Estimated by a model fitted to DFT

zinc-blende ZnSe [F-43m], K–C defect pair (K_i–C_Se) / estimated HSE06 / Eb (energy cost of separating the pair) for neutral pair from neutral constituents 2.61 eV
cassiterite (SnO2), Ni–Mg defect pair (Ni_i–Mg_Sn) / estimated HSE06 / Eb (energy cost of separating the pair) for (Mg_Sn–Ni_i)^{2+} from Mg_Sn^{0} + Ni_i^{2+} 2.19 eV
2H-WSe2 [P63/mmc], Cl–Ag defect pair (Cl_Se–Ag_W) / ML-HSE06 / Eb (energy cost of separating the pair) for (Ag_W–Cl_Se)^{0} from Ag_W^{-} + Cl_Se^{+} 1.33 eV
4H-SiC [P63mc], Sc on Si's site next to interstitial Cr / ML-predicted HSE06 / Eb (energy cost of separating the pair) for (Sc_Si–Cr_i)^{+} from Sc_Si^{-} + Cr_i^{2+} 1.67 eV
cuprite Cu2O, Sn–Sn defect pair (Sn_Cu–Sn_Cu) / ML-predicted HSE06 / Eb (energy cost of separating the pair) for (Sn_Cu–Sn_Cu)^{2+} from Sn_Cu^{+} + Sn_Cu^{+} -0.36 eV
ZB GaAs, La–La defect pair (La_Ga–La_Ga) / estimated HSE06 / Eb (energy cost of separating the pair) for (La_Ga–La_Ga)^{0} from La_Ga^{0} + La_Ga^{0} -0.07 eV
cubic Y2O3 [Ia-3], In on Y's site next to a vacancy of O / surrogate HSE06 / Eb (energy cost of separating the pair) for neutral pair from neutral constituents 0.97 eV
ZnGaInO4 [P2/m], Sn–Ga defect pair (Sn_Zn–Ga_Zn), an ordered alloy / ML-HSE06 / Eb (energy cost of separating the pair) for (Ga_Zn–Sn_Zn)^{2+} from Ga_Zn^{+} + Sn_Zn^{+} -0.38 eV